Properties predicted by machine learning for real and hypothetical materials

When Ta2PtGa3 in P63/mmc is calculated with ML-r2SCAN, the phonon-limited resistivity at 300 K is 39.6 μΩ cm.
We ran ML-r2SCAN on FrCu3O2 in P-3m1 and found that its energy of formation is -0.83 eV/atom.
We ran an ML model of a learned potential on amorphous As54Sc46 oxynitride with 10% N and found that its density is 3.98 g/cm³.
When a Mo(100) contact to single-layer TiS3 is calculated with ML-r2SCAN+rVV10 with HSE06 band edges (remark: this method failed a lab check), the electron barrier is -0.03 eV.
We ran ML-r2SCAN+rVV10 on MgBeGeB5 (041) in Cmce and found that its surface energy is 2.15 J/m2.
We ran ML-r2SCAN+rVV10 on a RhTe2 contact to single-layer MoS2 and found that its unrelaxed work of separation is 0.31 J/m².
We ran ML-r2SCAN+rVV10 on a-Si0.53Al0.24Hf0.23O1.61N0.18 (remark: a learned potential made the glass) and found that its Young's modulus is 105 GPa.
We ran ML-r2SCAN+rVV10 with HSE06 band edges on a CoSi2(110) contact to single-layer MoS2 (remark: this method failed a lab check) and found that its electron barrier is 0.58 eV.
When BaSrCdAsP in Cmc21 (temperature: 300) is calculated with ML-r2SCAN+rVV10, the mean lattice thermal conductivity with one isotope of each element at 300 K by the Boltzmann equation in r2SCAN is 2.03 W/(m K).
When HLi5(LaO3)2 in C2/c is calculated with ML-r2SCAN, the energy of formation is -2.50 eV/atom.
We ran ML-r2SCAN on Cs15Na7LiLa7F44 in P1 (absolute temperature 300 K) and found that its isotopically pure lattice thermal conductivity is 0.58 W/(m K).
We ran ML-r2SCAN on BaZr4(PO4)6 (01-12) in R-3 (from the bulk band edges) and found that its ionization energy is 8.13 eV.
When Ba4Al2Zn3In3Ag6 in Pm is calculated with ML-r2SCAN+rVV10, the energy of formation is -0.28 eV/atom.
We ran ML-r2SCAN on a crystalline Zr3Mo/amorphous HfSiO4 gate stack (remark: a learned potential made the glass; this method failed a lab check) and found that its effective work function is 3.90 eV.
When Ga vacancy in Ca3Ga2P4 in C2/c (in the growth that favours it most) is calculated with ML-r2SCAN with HSE06 band edges (remark: further charges may be stable), the formation energy with Fermi level in mid gap is 1.50 eV.
When a Ni3B/Si(111) Schottky contact, with interfacial Te is calculated with ML-r2SCAN, the interface energy is 0.39 J/m².